Estimated by a model fitted to DFT

| Compound | Theory | Remark | Work of separation [J/m²] |
|---|---|---|---|
| film of tetragonal Mo3B2(201) on L12 Ni3Si(110) | ML-estimated r²SCAN+rVV10 | - | 5.12 |
| C2/m TiO(001) on Pnma Sr2Ge(010) | ML-estimated r²SCAN+rVV10 | this method failed a lab check: work of separation | 1.51 |
| P63/mmc Co(10-11) on Pnma CuSbS2(001) | ML-estimated r²SCAN+rVV10 | this method failed a lab check: work of separation | 2.35 |
| film of antiperovskite Ti3InN(100) on cubic SrS(100) | ML-estimated r²SCAN+rVV10 | this method failed a lab check: work of separation | 1.05 |
| film of α-V3S(100) on cubic antiperovskite Ca3PN(100) | ML-estimated r²SCAN+rVV10 | this method failed a lab check: work of separation | 2.27 |
| film of hexagonal Ta2AlC(0001) on c-BN(111)A | ML-estimated r²SCAN+rVV10 | this method failed a lab check: work of separation | 4.54 |
| rutile-type OsO2(101) with a Pb(001) overlayer | ML-estimated r²SCAN+rVV10 | this method has passed no lab check, and failed one on pairs that react | 1.05 |
| film of cubic PdCu3(111) on cuprite Cu2O(111) | ML-estimated r²SCAN+rVV10 | this method failed a lab check: work of separation | 2.12 |
| molybdenum disilicide-type MoSi2(001) with a Sb(0001) overlayer | ML-estimated r²SCAN+rVV10 | this method has passed no lab check, and failed one on pairs that react | 0.95 |
| film of hexagonal Ti2GaC(0001) on hexagonal GaS(0001) | ML-estimated r²SCAN+rVV10 | this method failed a lab check: work of separation | 1.93 |
| Pnma Li3PO4(100) on P-3m1 SrMg2Bi2(10-11) | ML-estimated r²SCAN+rVV10 | - | 0.59 |
| film of cubic LuNiSb(110) on tetragonal CuGaTe2(110) | ML-estimated r²SCAN+rVV10 | - | 1.81 |
| Fm-3m NdS(100) on Fm-3m Pt(111) | ML-estimated r²SCAN+rVV10 | - | 2.96 |
| R-3c LaCuO3(01-12) on I4/mmm In(001) | ML-estimated r²SCAN+rVV10 | - | 3.32 |
| film of cubic HfB12(110) on orthorhombic ScGe(001) | ML-estimated r²SCAN+rVV10 | - | 3.14 |
| I4/mcm V5Si3(101) on P6/mmm ThIr5(11-21) | ML-estimated r²SCAN+rVV10 | - | 5.82 |